Neural-network predictions for possibly hypothetical materials (not first-principles results)

Hf2WSi2 (P4/mbm), neutral Hf vacancy, Hf-rich
functional: ML-r2SCAN meta-GGA
formation energy E_f: 4.08 eV